formula & symmetry & method & remark & result \\
\hline
non-crystalline Hf-Y-O-N (cation ratio Hf:Y = 77:23, N/(N+O) = 0.42) & - & ML-r²SCAN+rVV10 & a learned potential made the glass & density ρ 8.83 g/cm^3 \\
C36H34N2TeO6 & #2 & ML-r²SCAN+rVV10 & - & bulk modulus B 12.8 GPa \\
non-crystalline Hf0.44Zr0.27Al0.22Si0.07Ox & - & ML-r²SCAN+rVV10 & a learned potential made the glass & density ρ 6.75 g/cm^3 \\
Ca2GaSbP & #11 & ML-r²SCAN+rVV10 & - & plasma frequency 2.67 eV \\
La2MnZnCo4O9 & #2 & ML-r²SCAN+U & - & bulk modulus B 137 GPa \\
Ti5MoPt4(1 1 1) slab & #123 & ML-DFT (r2SCAN) & - & specific surface energy 2.00 J m⁻² \\
LaV3O9 & #11 & ML-DFT (r2SCAN) & - & predicted energy band gap 2.91 eV \\
ThHfTi2C4(01-18) slab & #160 & ML-RPBE & - & O adsorption energy (RPBE) -1.06 eV \\
Lu2NiO4(0 0 1) slab & #14 & ML-DFT (r2SCAN) & - & H2O adsorption energy using the regularized-restored SCAN (r²SCAN) functional -1.18 eV \\
ordered Ta2Ga0.5Al0.5 & #124 & ML-DFT (r2SCAN) & - & bulk modulus B 196 GPa \\
Ga(010) coating on Nb2O5(100) & - & ML-r²SCAN+rVV10 with HSE06 band edges & - & n-type Schottky barrier height 0.27 eV \\
non-crystalline Si-Y-Ta-O-N (cation ratio Si:Y:Ta = 45:45:10, N/(N+O) = 0.3) & - & ML-hybrid DFT (HSE06) & a learned potential made the glass & predicted Eg including tail states 4.09 eV \\
Li7Ga8TaTe4Se12 & #1 & ML-DFT (r2SCAN) & - & predicted energy band gap 0.97 eV \\
BaNiGe2 & #166 & ML-DFT (r2SCAN) & - & shear modulus G 36.2 GPa \\
junction between MgS0.4375Te0.5625 and In0.5625Al0.4375As, pseudomorphic on GaSb(001) & - & ML-HSE06 with spin–orbit coupling & this method failed a lab check & Ev(MgS0.4375Te0.5625) - Ev(In0.5625Al0.4375As) -0.85 eV \\
RbGaSnF6 & #143 & ML-hybrid DFT (HSE06) & - & predicted energy band gap 5.64 eV \\